Calculated results with some random noise added

m-zirconia, Ga atom occupying a Zr lattice site (GaZr); approximate HSE06 (remark: the host may rearrange around Ga_Zr(+1); the host may rearrange around Ga_Zr(+2)); transition level above valence band (+2/+1) 0.44 eV
monoclinic hafnium oxide in P2₁/c, No. 14, defect pair of a Mg atom occupying a Hf lattice site and a La atom occupying a Hf lattice site (MgHf–LaHf); approximate HSE06 (remark: the host may rearrange around La_Hf–Mg_Hf(-1)); transition level above valence band (-1/-3) 2.02 eV
4H-silicon carbide, defect pair of a B atom occupying a Si lattice site and an Al atom occupying a Si lattice site (BSi–AlSi); approximate HSE06; transition level above valence band (0/-1) 0.48 eV